Surrogate-model predictions

| compound | space group | system | method | result |
|---|---|---|---|---|
| baddeleyite-type HfO2 | - | (Co_{i} + Li_{i}) complex | ML-estimated DFT-HSE06 | binding energy (positive if they attract) (Co_i(-1) + Li_i(+1) → Co_i–Li_i(0)) 0.56 eV |
| 3C-SiC | - | (Be_{Si} + Sn_{Si}) complex | surrogate DFT-HSE06 | binding energy (positive if they attract) (Be_Si(-1) + Sn_Si(0) → Be_Si–Sn_Si(-1)) 0.12 eV |
| diamond cubic Si | Fd-3m | (Na_{i} + Na_{i}) complex | ML-predicted DFT-HSE06 | binding energy (positive if they attract) (Na_i(+1) + Na_i(+1) → Na_i–Na_i(+2)) -0.36 eV |
| α-Al2O3 | R-3c | (C_{i} + H_{i}) complex | estimated DFT-HSE06 | binding energy (positive if they attract) (Fermi level at the valence band's top) -1.14 eV |